# Predictions of a model fitted to DFT for real and hypothetical materials

1. Pd(001)/Ta-ended aluminium diboride-type TaB2(0001): ML-r2SCAN+rVV10 (remark: this method failed a lab check) work of separation 5.69 J/m²